Estimates, from a fitted model

For each compound: ML-estimated static dielectric constant ε(0); ML-estimated fundamental gap [eV]; ML-estimated Vickers hardness H_V [GPa]
GaNdO9Si3 7.8, 6.75, 9.5
Ca4Ti2ZnN6 20.0, 2.28, 8.9
CsTa0.6Nb0.4O3 43.9, 3.72, 4.91
NaNdHfTe4 (P4/nmm, tetragonal) 20.5, 0.78, 1.57
KTa0.95Nb0.05O3 543, 3.45, 7.6
ErCrN3 20.8, 1.35, 11.0
Ba2Mg0.96Zn0.04MoO6 20.2, 2.73, 11.7
O9Si2Sr5 12.9, 6.12, 6.4
Ca2NdTaO6 26.8, 4.50, 7.7
RbAu0.85Ag0.15Se2O8 6.8, 2.27, 2.88
Ni4LaB3O10 9.9, 3.76, 9.7
KAgMoO4 7.7, 3.40, 1.77
Yb2CuO4 17.0, 2.43, 7.3
Mg2CoSbS6 12.5, 1.46, 3.04
BaCr4Pt4S11 15.3, 0.89, 4.22
LiMg0.96Zn0.04PO4 7.3, 8.19, 6.1
Rb2Bi 10.6, 0.13, 0.63
Cs2MgRuO4 (Fm-3m, cubic) 10.6, 1.28, 4.48
KGd(CS3)2 10.1, 3.03, 1.67
Cs3H4Cl3O14 5.4, 7.43, 0.76
Sr2FeSi2O7 8.7, 3.68, 6.3
Ca4NdBi3O10 21.7, 3.27, 4.53
Ca0.42Sr0.58MnO3 37.6, 1.51, 10.0
AsSbOCl8 4.95, 2.81, 0.92
Ba2TbNb0.95V0.05Ce0.018O6.036 40.4, 3.52, 7.3
TiGaTaO6 35.8, 3.48, 10.5
Mg2As1.65P0.35O7 8.0, 5.72, 6.3
Sc0.29Al0.71N 15.5, 4.85, 15.2
SrB4Mg3O25N6 5.00, 4.74, 2.05
Ca4PrFe3O10 20.5, 2.22, 6.5
FeSnF7 6.6, 3.90, 2.99
SrTi(GeO3)3 12.6, 3.88, 7.6